Estimated by a model fitted to DFT

We ran ML-r2SCAN+rVV10 on Pm-3n V3Si(110) on P4/mmm TiAl(110) and found that its ideal work of separation is 3.84 J/m^2.
When Fm-3m TiN(100) on P4/nmm PrOBr(001) is calculated with ML-r2SCAN+rVV10 (remark: this method failed a lab check: work of separation), the ideal work of separation is 0.48 J/m^2.
We ran ML-r2SCAN+rVV10 on a Ru4Si3 (001)/AlB2 (0001) stack and found that its ideal work of separation is 4.05 J/m^2.
When an Ir3Si4 (100)/FePt (001) stack is calculated with ML-r2SCAN+rVV10, the ideal work of separation is 4.25 J/m^2.
We ran ML-r2SCAN+rVV10 on P63/mmc Zr(10-10) on R-3m PtTe(0001) and found that its ideal work of separation is 2.34 J/m^2.
When a Tc (10-11)/AlGaAs2 (100) [zincblende (110)] stack is calculated with ML-r2SCAN+rVV10 (remark: this method failed a lab check: work of separation), the ideal work of separation is 2.96 J/m^2.
When a HfRu (111)/Hf (10-11) stack is calculated with ML-r2SCAN+rVV10, the ideal work of separation is 4.78 J/m^2.
When a TmAu (110)/YAg (110) stack is calculated with ML-r2SCAN+rVV10, the ideal work of separation is 2.32 J/m^2.
We ran ML-r2SCAN+rVV10 on a Nb3Sn (111)/MgI2 (0001) stack (remark: this method failed a lab check: work of separation) and found that its ideal work of separation is 0.61 J/m^2.
When a Sr3SnO (110)/NaAlF4 (010) stack is calculated with ML-r2SCAN+rVV10 (remark: this method failed a lab check: work of separation), the ideal work of separation is 0.58 J/m^2.
When a HfTe2 (0001)/YPt3 (111) stack is calculated with ML-r2SCAN+rVV10, the ideal work of separation is 1.18 J/m^2.
We ran ML-r2SCAN+rVV10 on a Mg (10-11)/TiO (001) stack and found that its ideal work of separation is 1.66 J/m^2.
When a CoGa3 (111)/SrCl2 (111) stack is calculated with ML-r2SCAN+rVV10 (remark: this method failed a lab check: work of separation), the ideal work of separation is 0.39 J/m^2.
We ran ML-r2SCAN+rVV10 on a hexagonal La (0001)/Pd3B (010) stack and found that its ideal work of separation is 3.43 J/m^2.
We ran ML-r2SCAN+rVV10 on an YAg (111)/YSb (100) stack and found that its ideal work of separation is 1.53 J/m^2.
We ran ML-r2SCAN+rVV10 on I4/mcm Fe2B(211) on P-3m1 CaZn2As2(10-11) (remark: this method failed a lab check: work of separation) and found that its ideal work of separation is 1.29 J/m^2.